Estimates, from a fitted model

Each compound, then its ML-estimated static dielectric constant ε(0)
Bi2MoO10Te2, 31.8
TaGdSr2O6, 28.4
AgRb3I4, 6.0
Al0.6In0.4Sb, 13.8
Cs0.9K0.1ScO2, 15.6
NiSr3GeO6, 11.3
PbSn0.4Ti0.6O3, 702
PbSrC2O6, 14.9
tetragonal SrMoS2.4O1.6 [I4_1/a, tetragonal], 10.1
Zn2SrSb2O8, 12.2
TaPrO4, 21.6
GeMg0.01O1.99, 9.3
Ag4HfGe2S8, 13.5
FeSi4PbO10, 9.2
TaZrYbO6, 23.2
CuTa2Ba3O9, 26.9
AuNaGd2O5, 15.5
Ba2CoSi2Se7, 10.2
Ca2PrNbO5.1S0.9, 26.1
GaZnO3, 12.0
CsNa2Sb2Fe2O7, 9.7
Cu3MnSr6RbO13, 14.3
ReSiPbO6, 23.8
SnTaDyO6, 19.6
PbSn2SrO6, 26.2
Hf5P4O20, 9.9
Bi3LaCa4S10, 37.5
BaLaO3, 30.5
CoVLiO4, 10.8
W3YLiO8, 16.1
SbSe2ClO7, 9.6
PdGdLiO4, 13.8